Machine-learning estimates, not calculations

1. cubic Nb3Pt(110) on top of cubic PbS(110): surrogate r²SCAN+rVV10 (remark: this method failed a lab check: work of separation) work of separation 2.63 J/m²
2. P63/mmc Sc2O2S(0001) on Pmc21 ScAlN2(100) [wurtzite (11-20)]: surrogate r²SCAN+rVV10 work of separation 1.88 J/m²
3. Fd-3m LuRh2(110) on Pnma HfSi(001): surrogate r²SCAN+rVV10 work of separation 3.9 J/m²
4. trigonal MgI2(0001) on top of t-ZrO2(100): surrogate r²SCAN+rVV10 work of separation 0.39 J/m²
5. tetragonal W2B(001) on top of tetragonal SnO2(100): surrogate r²SCAN+rVV10 (remark: this method failed a lab check: work of separation) work of separation 3.83 J/m²
6. tetragonal Mo5Si3(101) on top of wolframite-type InNbO4(010): surrogate r²SCAN+rVV10 (remark: this method failed a lab check: work of separation) work of separation 2.08 J/m²
7. Cu3Au-type NbIr3(111) on top of MgCu2-type ScNi2(110): surrogate r²SCAN+rVV10 work of separation 4.65 J/m²
8. P63/mmc V2AlC(0001) on P63/mmc CuAlO2(11-20): surrogate r²SCAN+rVV10 (remark: this method failed a lab check: work of separation) work of separation 2.36 J/m²
9. P63mc MoN(11-20) on Cmc21 BaMgF4(010): surrogate r²SCAN+rVV10 (remark: this method failed a lab check: work of separation) work of separation 0.83 J/m²
10. hexagonal Ta4AlC3(0001) on top of orthorhombic RuSb2(010): surrogate r²SCAN+rVV10 (remark: this method failed a lab check: work of separation) work of separation 2.79 J/m²
11. Fm-3m NdSb(100) on P6/mmm La10Si8O3(10-10): surrogate r²SCAN+rVV10 work of separation 1.22 J/m²
12. tetragonal TaO2(101) on top of body-centered cubic W(110): surrogate r²SCAN+rVV10 work of separation 3.67 J/m²
13. hexagonal Zr3Al3C5(0001) on top of tetragonal BaTiO3(100): surrogate r²SCAN+rVV10 (remark: this method failed a lab check: work of separation) work of separation 2.62 J/m²
14. orthorhombic perovskite CaMnO3(010) on top of cubic BeSe(100): surrogate r²SCAN+rVV10 work of separation 2.13 J/m²
15. Pnma Ni2Ge(100) on Pm-3m HoHg(100): surrogate r²SCAN+rVV10 work of separation 3.52 J/m²
16. tetragonal Hf2Ge(101) on top of delafossite PtCoO2(0001): surrogate r²SCAN+rVV10 work of separation 6.01 J/m²